# Properties predicted by machine learning for real and hypothetical materials (not simulated directly)

1. amorphous (SiO2)0.649(Y2O3)0.209(Sc2O3)0.142: ML-DFT (r2SCAN) (remark: a learned potential made the glass) estimated gap with tail states 4.53 eV
2. amorphous Al65As25Sr10 oxide: ML-hybrid DFT (HSE06) (remark: a learned potential made the glass) estimated gap with tail states 4.92 eV
3. amorphous (Al2O3)0.515(MgO)0.333(SiO2)0.152: ML-hybrid DFT (HSE06) (remark: a learned potential made the glass) estimated gap with tail states 5.08 eV
4. amorphous As28S61Se11: ML-r2SCAN+D3 (remark: a learned potential made the glass) estimated E_gap (excl. tail states) 2.01 eV
5. amorphous (SiO2)0.942(La2O3)0.032(Ta2O5)0.026: ML-DFT (r2SCAN) (remark: a learned potential made the glass) estimated gap with tail states 4.59 eV
6. amorphous (MgO)0.467(SiO2)0.422(La2O3)0.111: ML-hybrid DFT (HSE06) (remark: a learned potential made the glass) estimated gap with tail states 5.50 eV
7. amorphous (Ta2O5)0.325(SrO)0.53(SiO2)0.146: ML-hybrid DFT (HSE06) (remark: a learned potential made the glass) estimated gap with tail states 5.00 eV
8. amorphous Si0.72Y0.15Al0.13O1.07N0.527: ML-hybrid DFT (HSE06) (remark: a learned potential made the glass) estimated gap with tail states 4.58 eV
9. amorphous Mg0.65Ga0.27Ta0.08O1.009N0.164: ML-hybrid DFT (HSE06) (remark: a learned potential made the glass) estimated gap with tail states 3.74 eV
10. amorphous Si0.42Y0.3Al0.28O1.12N0.393: ML-DFT (r2SCAN) (remark: a learned potential made the glass) estimated gap with tail states 3.57 eV
11. amorphous Ge35As12Sb9Te44 (at.%): ML-hybrid DFT (HSE06) (remark: a learned potential made the glass) estimated E_gap (excl. tail states) 1.26 eV
12. amorphous Ge16Sb19Te65 (at.%): ML-hybrid DFT (HSE06) (remark: a learned potential made the glass) estimated E_gap (excl. tail states) 1.19 eV